Estimated by a model fitted to DFT

Task: estimate the estimated r2SCAN+rVV10 result for Fm-3m NdTe(100) on R-3m NaYS2(10-14) (remark: this method failed a lab check: work of separation).
Answer: work of separation 0.49 J/m2

Q: What does estimated r2SCAN+rVV10 give for tetragonal Zr9S2(001) grown on tetragonal Ta4N5(001)?
A: The work of separation is 3.39 J/m2.

Task: estimate the estimated r2SCAN+rVV10 result for R-3m NaN3(01-12) on Pnma K2SO4(001).
Answer: work of separation 0.3 J/m2

Q: What does estimated r2SCAN+rVV10 give for Ca(001) on Sc2Si2O7(110) (thortveitite structure) (remark: this method failed a lab check: a work of adhesion's change between two substrates)?
A: The work of separation is 0.97 J/m2.

Task: estimate the estimated r2SCAN+rVV10 result for Fm-3m Pt(111) on Pm-3m Ca3PN(110) (remark: this method failed a lab check: work of separation).
Answer: work of separation 1.76 J/m2

Q: What does estimated r2SCAN+rVV10 give for orthorhombic palladium monogermanide (101) grown on tetragonal tin dioxide (100) (remark: this method failed a lab check: work of separation)?
A: The work of separation is 1.13 J/m2.

Task: estimate the estimated r2SCAN+rVV10 result for L21 Co2FeAl(100) grown on hexagonal niobium diboride (11-20).
Answer: work of separation 4.6 J/m2

Q: What does estimated r2SCAN+rVV10 give for P63/mmc Zr(10-10) on Pnma NiGe(011)?
A: The work of separation is 4.62 J/m2.